Machine-learning estimates, not calculations

When Ni₃Se₂ (101̄1) (R32) deposited on Hf₅Te₄ (110) (I4/m) is calculated with surrogate r²SCAN+rVV10, the work of separation is 1.04 J/m^2.
We ran surrogate r²SCAN+rVV10 on ZrB₂ (0001) (P6/mmm) deposited on LaAlO₃ (0001) (R3̄c) (remark: this method failed a lab check: work of separation) and found that its work of separation is 1.69 J/m^2.
When Zr (0001) (P6₃/mmc) deposited on NdRhO₃ (100) (Pnma) is calculated with surrogate r²SCAN+rVV10 (remark: this method failed a lab check: work of separation), the work of separation is 5.8 J/m^2.
When Ir (100) (Fm3̄m) deposited on Ba₄Sb₂O (101) (I4/mmm) is calculated with surrogate r²SCAN+rVV10 (remark: this method failed a lab check: work of separation), the work of separation is 2.23 J/m^2.
We ran surrogate r²SCAN+rVV10 on Co₂AlSi₂ (0001) (P3̄m1) deposited on Pb₃O₄ (110) (Pbam) (remark: this method failed a lab check: work of separation) and found that its work of separation is 1.06 J/m^2.
We ran surrogate r²SCAN+rVV10 on MnBi (101̄0) (P6₃/mmc) deposited on ZrSi₂ (021) (Cmcm) and found that its work of separation is 1.37 J/m^2.
When a Pt (001)/LiAlO₂ (100) (γ-LiAlO2 structure) stack is calculated with surrogate r²SCAN+rVV10 (remark: this method failed a lab check: a work of adhesion's change between two substrates), the work of separation is 0.69 J/m^2.
When ScTaO₄ (110) (P2/c) deposited on GaSb (110) (F4̄3m) is calculated with surrogate r²SCAN+rVV10, the work of separation is 0.47 J/m^2.
When Mg₂PN₃ (100) (Cmc2₁) deposited on GaSe (0001) (P6̄m2) is calculated with surrogate r²SCAN+rVV10, the work of separation is 0.34 J/m^2.
We ran surrogate r²SCAN+rVV10 on MgAg (110) (Pm3̄m) deposited on TiO₂ (110) (P4₂/mnm) (remark: this method failed a lab check: work of separation) and found that its work of separation is 1.49 J/m^2.
We ran surrogate r²SCAN+rVV10 on Pna21 LiB3O5(100) on Fm-3m Xe(110) and found that its work of separation is 0.19 J/m^2.
We ran surrogate r²SCAN+rVV10 on FeNi₃ (111) (Pm3̄m) deposited on Be (0001) (P6₃/mmc) and found that its work of separation is 4.49 J/m^2.
When PtIn₂ (110) (Fm3̄m) deposited on Fe (110) (Im3̄m) is calculated with surrogate r²SCAN+rVV10, the work of separation is 2.95 J/m^2.
When PrH₂ (110) (Fm3̄m) deposited on NdAlO₃ (011̄2) (R3̄c) is calculated with surrogate r²SCAN+rVV10 (remark: this method failed a lab check: work of separation), the work of separation is 1.51 J/m^2.
When Co₂B (110) (I4/mcm) deposited on Li₂CN₂ (101) (I4/mmm) is calculated with surrogate r²SCAN+rVV10 (remark: this method failed a lab check: work of separation), the work of separation is 1.02 J/m^2.
When Ti₂O₃ (011̄2) (R3̄c) deposited on V₃Sn (110) (Pm3̄n) is calculated with surrogate r²SCAN+rVV10, the work of separation is 3.64 J/m^2.